Surrogate-model predictions

ML-r2SCAN+rVV10 run on YPt₃(100)/YB₆(111) finished: work of separation = 3.34 J/m²
ML-r2SCAN+rVV10 run on BaTe(100)/Nd₂O₂S(0001) finished: work of separation = 0.45 J/m²
ML-r2SCAN+rVV10 run on Mo(111)/CuS(0001) finished: work of separation = 3.31 J/m²
ML-r2SCAN+rVV10 run on SrTl(111)/BaMoO₃(111) finished: work of separation = 2.15 J/m²
ML-r2SCAN+rVV10 run on hexagonal BN(0001)/KLaO₂(0001) finished: work of separation = 0.2 J/m²
ML-r2SCAN+rVV10 run on Fm-3m ScSb(100) on P42/mnm MgSb2O6(001) (remark: this method failed a lab check: work of separation) finished: work of separation = 2.5 J/m²
ML-r2SCAN+rVV10 run on Cu(111)/Ni(110) finished: work of separation = 3.57 J/m²
ML-r2SCAN+rVV10 run on NiAl(110) on B2O3(01−11) (trigonal boria structure) (remark: this method failed a lab check: a work of adhesion's change between two substrates) finished: work of separation = 0.54 J/m²
ML-r2SCAN+rVV10 run on AlB₂(101̄1)/ZnCr₂O₄(110) (remark: this method failed a lab check: work of separation) finished: work of separation = 2.27 J/m²
ML-r2SCAN+rVV10 run on Ti₃AlC₂(0001)/PrMg(100) finished: work of separation = 2.4 J/m²
ML-r2SCAN+rVV10 run on V₃Ge(110)/YGe₃(010) finished: work of separation = 4.66 J/m²
ML-r2SCAN+rVV10 run on MoSi₂(101)/Li(110) finished: work of separation = 2.38 J/m²
ML-r2SCAN+rVV10 run on Bi(0001)/TbMg(110) finished: work of separation = 1.44 J/m²
ML-r2SCAN+rVV10 run on NaF(100)/PrN(100) finished: work of separation = 0.39 J/m²
ML-r2SCAN+rVV10 run on TiTe₂(0001)/NiTe₂(0001) finished: work of separation = 0.45 J/m²
ML-r2SCAN+rVV10 run on Be(0001)/KErTe₂(101̄4) (remark: this method failed a lab check: work of separation) finished: work of separation = 0.73 J/m²
ML-r2SCAN+rVV10 run on YMg(100)/SrWO₄(101) (remark: this method failed a lab check: work of separation) finished: work of separation = 1.22 J/m²
ML-r2SCAN+rVV10 run on Fd-3m ZrMo2(111) on P42/mnm NiF2(101) (remark: this method failed a lab check: work of separation) finished: work of separation = 1.71 J/m²
ML-r2SCAN+rVV10 run on TiAl(001)/KBr(110) (remark: this method failed a lab check: work of separation) finished: work of separation = 0.51 J/m²
ML-r2SCAN+rVV10 run on Pt₂Ge(101̄1)/HfC(100) finished: work of separation = 2.95 J/m²
ML-r2SCAN+rVV10 run on Zr₅Ge₃(101̄0)/YB₂(112̄0) finished: work of separation = 3.27 J/m²
ML-r2SCAN+rVV10 run on Mg(101̄0)/KHoS₂(0001) (remark: this method failed a lab check: work of separation) finished: work of separation = 0.2 J/m²
ML-r2SCAN+rVV10 run on V₃B₄(001)/Nb₅Te₄(110) finished: work of separation = 2.37 J/m²
ML-r2SCAN+rVV10 run on ZrB₂(0001)/Pb(111) finished: work of separation = 2.5 J/m²
ML-r2SCAN+rVV10 run on Fd-3m Si(110) on Pnma LaGaO3(100) finished: work of separation = 2.02 J/m²
ML-r2SCAN+rVV10 run on Pb₂OClF(010)/Ba₂ZnO₃(001) finished: work of separation = 0.66 J/m²
ML-r2SCAN+rVV10 run on Pm-3m ZrIr3(100) on P-6m2 GaSe(0001) (remark: this method failed a lab check: work of separation) finished: work of separation = 1.24 J/m²
ML-r2SCAN+rVV10 run on MoSi₂(101)/Y₄C₅(100) finished: work of separation = 2.06 J/m²
ML-r2SCAN+rVV10 run on Cmcm ZrTe5(010) on R-3m Pt2Te3(0001) finished: work of separation = 0.26 J/m²
ML-r2SCAN+rVV10 run on R-3m Bi(01-12) on P-3m1 Sc2C(01-11) finished: work of separation = 1.8 J/m²
ML-r2SCAN+rVV10 run on Sb(0001)/CuPN₂(110) (remark: this method failed a lab check: work of separation) finished: work of separation = 0.7 J/m²
ML-r2SCAN+rVV10 run on ScGe(111)/WB₂(0001) finished: work of separation = 3.77 J/m²